Surrogate-model predictions

diamond cubic Si, nearest-neighbour configuration of the Ru-on-Si substitution and interstitial Ni by ML-estimated HSE06 (remark: shallow levels aren't counted) => ε(+1/0) above the valence band maximum 0.72 eV
SiC, In_Si with a neighbouring V_Si with charge +1, 4H by surrogate r2SCAN => migration barrier 6.55 eV
monoclinic HfO2, 1NN complex of substitutional Br on the O site with the Na interstitial by ML-HSE06 (remark: shallow levels aren't counted) => transition level above valence band (0/-2) 5.6 eV
θ-Al2O3 in C2/m, No. 12, vanadium in an interstitial position complexed with a hafnium dopant on an aluminum site by ML-predicted hybrid DFT (HSE06) => E_bind for Hf_Al⁺ + vanadium_i²⁺ -> (Hf_Al–vanadium_i)³⁺ (energy released on pairing) -1.07 eV
monoclinic ZrO2 in P21/c, Ca occupying one Zr site in the first coordination shell of the Fe-on-Zr substitution by ML-predicted HSE06 => charge-conserving binding energy for Ca_Zr(0) + Fe_Zr(-1) → Ca_Zr–Fe_Zr(-1) 0.81 eV
GaN in P63mc, Ta on Ga moving with a neighbouring V_Ga carrying total charge -3, wurtzite by surrogate HSE06 => diffusion barrier 2.59 eV